Predictions of a model fitted to DFT for known or invented materials (not first-principles results).

According to ML-r2SCAN, V4Ni4B3Rh13 [I4/mmm] has a real part of the dielectric constant at a wavelength of 633 nm of -11.2.
At the ML-r2SCAN level, Au9Cu3Pd2Pt2 [Amm2] shows a real part of the dielectric constant at a wavelength of 633 nm of -8.8.
According to ML-r2SCAN, Al3FeLu2 [R-3m] has a real part of the dielectric constant at a wavelength of 633 nm of -3.0.
According to ML-r2SCAN, Sc5Zr [P-62m] has a real part of the dielectric constant at a wavelength of 633 nm of 0.8.
According to ML-r2SCAN, Ba8Ca2AlZn2AgPt6 [P-4m2] has a real part of the dielectric constant at a wavelength of 633 nm of -3.3.
According to ML-r2SCAN, FeNi2Ge2O2 [Cmmm] has a real part of the dielectric constant at a wavelength of 633 nm of 0.6.
At the ML-r2SCAN level, GeN2Sn3 [Immm] shows a real part of the dielectric constant at a wavelength of 633 nm of -1.8.
At the ML-r2SCAN level, La6Mn2Sn [C2/m] shows a real part of the dielectric constant at a wavelength of 633 nm of -6.2.
At the ML-r2SCAN level, AlBaMg3 [P2_1/m] shows a real part of the dielectric constant at a wavelength of 633 nm of -8.2.
At the ML-r2SCAN level, Co5Ga4Sr2 [Fmmm] shows a real part of the dielectric constant at a wavelength of 633 nm of -2.0.
At the ML-r2SCAN+rVV10 level, NPdSb2Sc5 [P4/mmm] shows a real part of the dielectric constant at a wavelength of 633 nm of 4.7.
At the ML-r2SCAN level, CrZn5 [R-3c] shows a real part of the dielectric constant at a wavelength of 633 nm of -1.6.